| Crystal | Space group | System | Theory | Remark | Result |
|---|---|---|---|---|---|
| Ca<sub>2</sub>MgPd<sub>5</sub> | Cmcm, #63 | paired Mg-on-Pd and Pd-on-Mg antisites, charge: 0 | ML-r2SCAN | - | defect formation energy E<sub>form</sub> of a closely spaced antisite pair 0.47 eV |
| amorphous SiO<sub>2</sub>/HfO<sub>2</sub> stack with an oxide layer whose cations are 50% cerium and 50% tungsten | - | - | ML-r2SCAN | a learned potential made the glass; this method failed a lab check; the HfO2 is largely crystalline | threshold voltage shift ΔV<sub>th</sub> -0.474 V |
| amorphous 47.1Al<sub>2</sub>O<sub>3</sub>·52.9TeO<sub>2</sub> | - | - | ML-r2SCAN+rVV10 | a learned potential made the glass | ΔE<sub>f</sub> -2.35 eV/atom |
| HgZrP<sub>2</sub> | P-4m2, #115 | Hg vacancy (v<sub>Hg</sub>) diffusion, ion charge: 3, path: the easiest | ML-r2SCAN on a learned potential's paths | - | barrier height for migration 0.76 eV |
| amorphous SiO<sub>2</sub>/HfO<sub>2</sub> stack with an oxide layer whose cations are 75% praseodymium and 25% titanium | - | - | ML-r2SCAN | a learned potential made the glass; this method failed a lab check; the HfO2 is largely crystalline | threshold voltage shift ΔV<sub>th</sub> -0.460 V |
| Fe(110) bonded to rutile-type SnO<sub>2</sub>(101) | - | - | ML-r2SCAN+rVV10 | this method failed a lab check | work of separation 2.95 J/m² |
| amorphous Al54As32Sr14 oxide | - | - | an ML model of a learned potential | - | density (d) 3.42 g/cm^3 |
| ScPO<sub>2</sub>(SeO<sub>3</sub>)<sub>2</sub> | P2<sub>1</sub>/c, #14 | Sc<sub>i</sub> defect, in the growth that favours it most | ML-r2SCAN with HSE06 band edges | further charges may be stable | formation energy (E<sub>F</sub> = E<sub>g</sub>/2) 4.69 eV |
| AgNbO<sub>3</sub>/PbTi<sub>x</sub>Ge<sub>1−x</sub>O<sub>3</sub> (x = 0.5) interface on YbSbO<sub>3</sub>(001) | - | - | an ML model of a dielectric-dependent hybrid + SOC | this method failed a lab check | conduction band offset ΔE<sub>c</sub> (positive if lower in AgNbO<sub>3</sub>) 1.00 eV |
| Li2BiCo3O8 | R-3m | at 300 K | ML-r2SCAN+U | - | κ<sub>lat</sub> without phonon-isotope scattering 23.5 W/(m·K) |
| Ga<sub>2</sub>Sn<sub>2</sub>O<sub>7</sub> | Fd-3m, #227 | - | ML-r2SCAN | - | CBM effective mass 0.218 m0 |
| amorphous SiO2/HfO2 with an oxide layer of 50% W and 50% Sc, at 10.9×10¹⁴ cations/cm² | - | - | ML-r2SCAN | a learned potential made the glass; this method failed a lab check; the HfO2 is largely crystalline | threshold voltage shift ΔV<sub>th</sub> -0.132 V |
| MgInP<sub>4</sub>Pd<sub>16</sub> | C2/m, #12 | - | ML-r2SCAN | - | E<sub>f</sub> -0.50 eV/atom |
| Co<sub>2</sub>LuO<sub>2</sub>(BO<sub>3</sub>) | Pbam, #55 | - | ML-r2SCAN | - | shear modulus 59 GPa |
| Na<sub>3</sub>NbOS<sub>3</sub> | Cmc2<sub>1</sub>, #36 | (110)-oriented surface, from the bulk band edges | ML-r2SCAN | - | valence band maximum below the vacuum level 5.77 eV |
| Bi<sub>12</sub>SnO<sub>20</sub> | I23, #197 | Rh<sub>i</sub> defect | an ML model of the study of a defect (r2SCAN, against HSE06's band edges) | further charges may be stable | mid-gap defect formation energy in the most favourable chemical-potential limit 2.57 eV |
| CsLuV<sub>4</sub>O<sub>12</sub> | C2, #5 | - | ML-r2SCAN+U | without LO-TO splitting | ω<sub>max</sub>(Γ) 1019 cm^-1 |
| AlIn<sub>4</sub>AgAu<sub>18</sub> | Cmmm, #65 | - | ML-r2SCAN | - | plasma frequency 6.53 eV |
| CaZrO2 | P63/mmc | - | ML-r2SCAN | - | estimated band gap 1.00 eV |
| Y<sub>2</sub>RhCu | Amm2, #38 | - | ML-r2SCAN | - | E<sub>f</sub> -0.56 eV/atom |
| amorphous 57.8HfO<sub>2</sub>·20.5Al<sub>2</sub>O<sub>3</sub>·21.7GeO<sub>2</sub> | - | - | ML-r2SCAN+rVV10 | a learned potential made the glass | mass per unit volume 6.77 g/cm^3 |
| Be<sub>4</sub>Y<sub>3</sub>Al<sub>5</sub>O<sub>16</sub> | F-43m, #216 | (110)-oriented surface | ML-r2SCAN | - | surface energy σ 1.81 J/m² |
| TlCuZn<sub>12</sub>S<sub>14</sub> | P1, #1 | - | ML-HSE06 | - | estimated band gap 1.74 eV |
| CoTe | P6<sub>3</sub>/mmc, #194 | (10-13)-oriented surface | ML-r2SCAN | - | surface energy σ 0.53 J/m² |
| YB<sub>2</sub>/O-terminated diamond(100) stack | - | - | ML-r2SCAN with HSE06 band edges | this method failed a lab check | Schottky barrier Φ<sub>n</sub> 3.65 eV |
| Ca<sub>0.9</sub>Ga<sub>0.1</sub>O<sub>1.05</sub>/GaN | - | - | ML-r2SCAN with hybrid band edges | a learned potential made the glass; this method failed a lab check | conduction band offset ΔE<sub>c</sub> (positive if lower in GaN) 1.03 eV |
| amorphous SiO2/HfO2 with an oxide layer of 75% Ba and 25% Zr | - | - | ML-r2SCAN | a learned potential made the glass; this method failed a lab check; the HfO2 is largely crystalline | threshold voltage shift ΔV<sub>th</sub> -1.134 V |
| HfPd<sub>3</sub>/ZnO(0001) stack | - | - | ML-r2SCAN with HSE06 band edges | this method failed a lab check | Schottky barrier Φ<sub>n</sub> -0.54 eV |
| CaMg<sub>2</sub>Sn<sub>3</sub>O<sub>6</sub> | P-42m, #111 | - | ML-r2SCAN | - | bulk modulus 51.4 GPa |
| ZnTe/Hg<sub>0.5625</sub>Cd<sub>0.4375</sub>Se<sub>0.9375</sub>Te<sub>0.0625</sub> interface on GaAs(001) | - | - | ML-HSE06 + SOC | this method failed a lab check | conduction band offset ΔE<sub>c</sub> (positive if lower in ZnTe) -1.58 eV |
| tetragonal ErPO<sub>4</sub> | - | Mg<sub>Er</sub> defect | ML-r2SCAN with HSE06 band edges | further charges may be stable; 4f levels left out | acceptor level (1-/0) above E<sub>v</sub> 1.26 eV |
| Sn on c-BN(001) | - | - | ML-r2SCAN with HSE06 band edges | this method failed a lab check | Schottky barrier Φ<sub>n</sub> 3.26 eV |